Machine-learning estimates for real and hypothetical materials

According to ML-r2SCAN, Ti2Ga3Mn in Cmmm has a shear modulus of 73 GPa. According to ML-r2SCAN, Zr24Cu11N36 in P-31m has a shear modulus of 53 GPa. According to ML-r2SCAN, YSc4Rh5 in P4/mmm has a shear modulus of 53 GPa. According to ML-r2SCAN+rVV10, PdBr in R-3m has a shear modulus of 14 GPa. At the ML-r2SCAN level, TiRb2O3 in Cmc21 shows a shear modulus of 17 GPa. At the ML-r2SCAN level, Sr8MgAl2Ge4PtRh in Cm shows a shear modulus of 23 GPa. According to ML-r2SCAN, Y6Co2Al in Immm has a shear modulus of 30 GPa. At the ML-r2SCAN level, NbYB24 in Fm-3m shows a shear modulus of 211 GPa. According to ML-r2SCAN, PtLa3Sr in P21/m has a shear modulus of 12 GPa. According to ML-r2SCAN, LaRuGe in P-6m2 has a shear modulus of 21 GPa. According to ML-r2SCAN, Re2HgO8 in P-3m1 has a shear modulus of 8 GPa. At the ML-r2SCAN level, Al5RuCoFe3 in Pm shows a shear modulus of 91 GPa. At the ML-r2SCAN+rVV10 level, Pd2HfBaSb2 in Amm2 shows a shear modulus of 33 GPa. At the ML-r2SCAN level, YSc3Rh in P-31m shows a shear modulus of 23 GPa. At the ML-r2SCAN+D4 level, HgGaPSe in P-6m2 shows a shear modulus of 27 GPa. According to ML-r2SCAN+U, AlGaNiO4 in P1 has a shear modulus of 106 GPa.